Estimates, from a fitted model

# ML-estimated volume per atom [Å³ per atom]; ML-estimated heat conductivity [W/m·K]; ML-estimated melting temperature T_m [K]; ML-estimated volume modulus [GPa]; ML-estimated heat of formation [eV/atom]
CoAg₆C₄O₆ 14.1, 0.97, 890, 60, -0.47
CsBr₀.₉₇Cl₀.₀₃ 40, 0.81, 896, 15.8, -2.12
Na2Nd4Br9O2 26, 0.90, 1089, 32.0, -2.53
P63/mmc Ru2C 11.1, 20.2, 1990, 310, 0.14
PrSe₃Pt₂ 22, 4.36, 1553, 100, -1.07
KRbSmTaO₅ 16.7, 1.45, 1794, 77, -3.01
C₄H₇BrP 11.8, 1.88, 349, 8.3, -0.07
Rb4Si23 21, 12.4, 1221, 81, -0.08
SnCoC₁₂NaO₈F₂ 16.1, 2.47, 746, 21.9, -0.73
CsVF2S7 23, 0.97, 657, 13.9, -1.01
P₄Rb₂Zn₅ 22, 2.10, 1268, 44.3, -0.48
KTb(CO₃)₂ 13.1, 1.75, 1280, 59, -2.40
Rb₄Sb₂Se₅ 36, 0.64, 831, 13.9, -0.94
Sm₃SiS₆H (Pnma, No. 62) 21, 1.05, 1498, 67, -1.76
CsGaF₄ 16.8, 1.65, 916, 33.9, -3.07
BiH₇C₄Br₂O₂F 13.7, 0.96, 468, 12.8, -0.50
Ba₂NaNbO₆ 15.3, 1.68, 1790, 82, -2.82
EuAs2H4C4Br3 18.9, 1.53, 579, 13.4, -0.38
NaYb₀.₆Y₁.₄F₇ 13.0, 2.23, 1314, 73, -4.10
Nd₂MoO₆ 14.0, 2.45, 1938, 108, -3.09
Si₂NiSnO₇ 11.5, 4.02, 1835, 141, -2.45
Nd₃YBi₂ 31, 6.8, 1871, 56, -0.89
Sr₅Ge₆Ni₆ 22, 12.2, 1291, 64, -0.53
Pmmn DyAsRuN 15.9, 9.3, 1792, 146, -1.06